compound & symmetry & case & theory & remark & result \\
\hline
Al4 Cu1 Ti3 & No. 123 & - & ML-r²SCAN & - & C$_{66}$ 77.9 GPa \\
TiSi$_2$(001) (Fddd)/BeO(11-20) (P6$_3$mc) stack & - & - & ML-r2SCAN+rVV10 & - & interface dipole 0.32 eV \\
As1 C2 La6 Te3 & No. 12 & - & ML-r²SCAN & - & σ$_{abs}$/V for a small spherical nanoparticle in water at λ = 400–700 nm 9.1 μm²/μm³ \\
Ag1 S3 Sc1 Sr1 & No. 11 & - & ML-r²SCAN & - & phonon free energy at 50 K 31.9 meV per atom \\
SrZn$_2$As$_2$(0001) (P-3m1)/Zr$_2$InN(0001) (P6$_3$/mmc) stack & - & - & ML-r2SCAN+rVV10 & - & minimum interfacial distance 2.67 Å \\
SrNpTaO6 & P-31c & - & ML-r2SCAN+U shifted to the HSE06 gap & - & refractive index at 589 nm 1.99 \\
Cu5 Ga3 Sc2 & No. 36 & - & ML-r²SCAN & - & C$_{66}$ 52.4 GPa \\
SrLiOI & P63mc & - & ML-r²SCAN & - & in-plane (ab) electron effective mass 0.39 m0 \\
non-crystalline BTiSrO$_x$N$_y$ (B:Ti:Sr = 67:24:9, O:N = 57:43) & - & - & ML-r2SCAN with HSE06's shift & a learned potential made the glass; this method failed a lab check & refractive index at 633 nm 1.972 \\
Cu3 In3 K1 Li3 S10 Si1 & No. 2 & - & ML-r2SCAN+rVV10 & - & density 3.57 g/cm³ \\
Ge1 Se1 & No. 62 & aluminum-on-germanium substitution & ML-HSE06 & further charges may be stable & donor ionization energy (0/1+) 0.78 eV \\
Ag16 Ga2 Mg4 Se1 Zn6 & No. 12 & - & ML-r²SCAN & - & largest principal value of ω$_p$ 6.01 eV \\
Ca1 Ga2 S2 Se2 & No. 66 & - & ML-r2SCAN+rVV10 & - & C$_{44}$ 10.3 GPa \\
GaSnRhO5 & P212121 & Rh on Sn's site, in the growth that favours it most & ML-r2SCAN with HSE06 band edges & further charges may be stable & ΔE$_f$(q = +1) with the Fermi energy at the VBM -0.10 eV \\
non-crystalline BaBO$_x$N$_y$ (Ba:B = 59:41, O:N = 69:31) & - & - & ML-r2SCAN with HSE06's shift & a learned potential made the glass; this method failed a lab check & refractive index at 633 nm 1.898 \\
Hf(10-11) (P6$_3$/mmc)/RbCl(110) (Fm-3m) contact & - & - & ML-r2SCAN+rVV10 with HSE06 band edges & this method failed a lab check & E$_F$ − E$_v$ at the interface 5.36 eV \\